Machine-learning estimates for real and hypothetical materials (not calculations).

compound  space group  system  method  remark  defect formation enthalpy with the Fermi energy at midgap [eV]
Ba2FeNbO6 (BFN)  No. 225  Ba-site vacancy, Δμ at the growth limit of lowest defect ΔH_f  ML-r2SCAN with HSE06 band edges  further charges may be stable  1.7